Estimated by a model fitted to DFT

Formula & Space group & System & Functional & Result \\
\hline
4H-SiC & - & pair made of a substitutional As impurity at the C site and a substitutional Al impurity at the Si site (AsC–AlSi) & ML-DFT-HSE06 & binding energy (positive if they attract) (between neutral defects) 3.51 eV \\
anatase TiO$_{2}$ & - & pair made of a substitutional Hf impurity at the Ti site and a substitutional Al impurity at the Ti site (HfTi–AlTi) & estimated DFT-HSE06 & binding energy (positive if they attract) (Al_Ti(+1) + Hf_Ti(0) → Al_Ti–Hf_Ti(+1)) 0.12 eV \\
rutile GeO$_{2}$ & P4$_{2}$/mnm & pair made of a substitutional Si impurity at the Ge site and a substitutional C impurity at the O site (SiGe–CO) & ML-predicted DFT-HSE06 & binding energy (positive if they attract) (C_O(0) + Si_Ge(0) → C_O–Si_Ge(0)) 0.02 eV \\
β-Ga2O3 & C2/m & C on O's site next to interstitial N & ML-predicted DFT-HSE06 & binding energy (positive if they attract) (C_O(0) + N_i(0) → C_O–N_i(0)) 1.67 eV \\